These notes report only estimates from a machine-learned model of what the named methods would give, not calculations or measurements. Some random noise has been added.

Here the work of separation (relaxed, with the impurity staying on whichever surface gives the lower energy) for Al3Sc(111) on B-ended aluminium diboride-type HfB2(0001) with a sheet density of 2.7e14 Si atoms per cm² between them (remark: this method has passed no lab check, and failed one on pairs that react) is given by ML-predicted r2SCAN+rVV10 as 1.96 J/m².
In the ML-predicted HSE06 description of a single Sr atom replacing In immediately neighbouring interstitial N in InP, the binding energy (neutral pair relative to its separate neutral parts, positive if bound) is 1.1 eV.
ML-predicted r2SCAN+rVV10 separation energy per unit area (after relaxation, impurity kept on the side that minimizes the energy) for an interface holding 7.1 atoms/nm² of B between W(110) and Nb2C(0001) (anti-CdI2 structure) (remark: this method has passed no lab check, and failed one on pairs that react): 6.1 J/m².
Density functional theory with ML-predicted HSE06 puts the neutral-pair binding energy (positive when the pair is more stable than its separate neutral parts) for interstitial Cu with C at an interstitial site as its nearest neighbour in CeO2 at 2.89 eV.
Evaluating the pair stabilization energy (energy saved by combining two neutral defects into a neutral complex) for a single Te atom replacing O next to the V_Sn defect in litharge-type SnO with ML-predicted HSE06 gives 1.0 eV.
Within ML-predicted r2SCAN, the solute segregation energy (energy with the dopant at its preferred interface site less that with it in the semiconductor) for an interface between Ni3Ge and Si(001) containing an interstitial Zn atom (remark: an idealized interface) comes to -1.59 eV.
The ML-predicted r2SCAN+rVV10 data give the separation energy per unit area (after relaxation, impurity kept on the side that minimizes the energy) for In2O3(11-20) (corundum structure) coated with Pt(111), with N at 4.4 atoms per nm² at the boundary (remark: this method failed a lab check: a work of adhesion's change between two substrates) as 0.8 J/m².
As for a single Cu interstitial at the interface between amorphous HfO1.22N0.52 and SiGe(001) (remark: an idealized interface; a learned potential made the glass), the interfacial segregation energy with ML-predicted r2SCAN comes out at about -0.9 eV.
The ML-predicted r2SCAN functional places the segregation energy for Ta5Si3 on Si(111) with the Nb_i defect at the interface (remark: an idealized interface) at about -2.0 eV.
For Tl(0001) on PtSi(011) (MnP structure) with B at 5.1 atoms per nm² where the two meet (remark: this method has passed no lab check, and failed one on pairs that react), the ML-predicted r2SCAN+rVV10 impurity-modified work of separation is about 1.1 J/m².
In this work, the best-site segregation energy for the vanadium interstitial at an interface site in the Hf/SiGe(001) stack (remark: an idealized interface) at the ML-predicted r2SCAN level is -3.2 eV.
